# Surrogate-model predictions for real and hypothetical materials (not simulated directly)

ML-hybrid DFT (HSE06) predicts that TiAs2Se6 (space group R3, No. 146) has a high-frequency dielectric constant of 9.1. ML-DFT (r2SCAN) gives barium platinate (space group R-3, No. 148) an optical dielectric constant calculated with r2SCAN of 5.25. ML-hybrid DFT (HSE06) predicts that NiZnO2 (space group R-3m, No. 166) has a high-frequency dielectric constant of 4.64. ML-hybrid DFT (HSE06) gives LiAlC (space group P63mc) a high-frequency dielectric constant of 6.71. ML-DFT (r2SCAN) gives Ba3ZnO4 (space group P4/mmm, No. 123) an optical dielectric constant calculated with r2SCAN of 4.17. ML-hybrid DFT (HSE06) gives Yb3Mn2ZnF15 (space group Pnma, No. 62) a high-frequency dielectric constant of 2.43. ML-DFT (r2SCAN) predicts that Sr3RbSbO6 (space group R-3c, No. 167) has a high-frequency dielectric constant of 3.42. ML-HSE06, on the structure from r2SCAN+U predicts that PtAs2O6 (space group P-31m, No. 162) has a high-frequency dielectric constant of 4.63. ML-hybrid DFT (HSE06) gives SrCa2WO6 (space group R3, No. 146) a high-frequency dielectric constant of 3.60. ML-DFT (r2SCAN) gives zinc metasilicate (space group P-1, No. 2) a high-frequency dielectric constant of 2.82. ML-r2SCAN and HSE06 gives Gd4Ga2O9 (space group P21/c, No. 14) a high-frequency dielectric constant of 3.59. ML-hybrid DFT (HSE06) predicts that Ca4Ti3O10 (space group C2) has a high-frequency dielectric constant of 4.45. ML-r2SCAN+U and HSE06 gives MnGaTeO6 (space group Cc) a high-frequency dielectric constant of 4.36. ML-DFT (r2SCAN) predicts that BaSrZn2Si2O8 (space group P-1) has an optical dielectric constant calculated with r2SCAN of 2.99. ML-r2SCAN+U and HSE06 predicts that Fe3OF7 (space group P2/m, No. 10) has a high-frequency dielectric constant of 2.78. ML-r2SCAN and HSE06 gives Ba3SrCu4Ru3F27 (space group P-1, No. 2) a high-frequency dielectric constant of 2.78. ML-hybrid DFT (HSE06) gives Ba2NbN3 (space group C2/c, No. 15) a high-frequency dielectric constant of 5.52. ML-DFT (r2SCAN) gives ordered LiMg5Te0.25S7.75 (space group R3m, No. 160) an optical dielectric constant calculated with r2SCAN of 5.21. ML-DFT (r2SCAN) predicts that Ba4Bi2S (space group C2/m, No. 12) has a high-frequency dielectric constant of 9.0. ML-DFT (r2SCAN) gives HfSnSi2O8 (space group I-4m2, No. 119) a high-frequency dielectric constant of 3.58. ML-hybrid DFT (HSE06) predicts that tantalum oxide phosphate (space group Imm2, No. 44) has a high-frequency dielectric constant of 3.31. ML-hybrid DFT (HSE06) predicts that LaZnO2 (space group C2/m, No. 12) has a high-frequency dielectric constant of 4.77. ML-hybrid DFT (HSE06) predicts that CCTO (CCTO) has a high-frequency dielectric constant of 5.81. ML-DFT (r2SCAN) gives K2Te2O7 (space group C2/c, No. 15) a high-frequency dielectric constant of 3.10. ML-r2SCAN and r2SCAN+rVV10 gives HgGa2Te4 (space group I-4) a high-frequency dielectric constant of 10.0. ML-r2SCAN+U and HSE06 gives Sr3TiHf2O9 (space group P-3m1) a high-frequency dielectric constant of 4.22. ML-r2SCAN and HSE06 gives Y3ZnAuF12 (space group Pmmm) a high-frequency dielectric constant of 2.35. ML-hybrid DFT (HSE06) gives CdPd2F6 (space group Fm-3m, No. 225) a high-frequency dielectric constant of 2.91. ML-DFT (r2SCAN) predicts that BaSr2ZnO4 (space group Cmcm, No. 63) has a high-frequency dielectric constant of 3.74. ML-DFT (r2SCAN) predicts that BaY2MgO5 (space group Pnma, No. 62) has an optical dielectric constant calculated with r2SCAN of 3.98. ML-hybrid DFT (HSE06) predicts that Ba2InF7 (space group Pnma, No. 62) has a high-frequency dielectric constant of 2.33. ML-hybrid DFT (HSE06) predicts that Nb3V4AgO15 (space group P-1, No. 2) has a high-frequency dielectric constant of 5.25.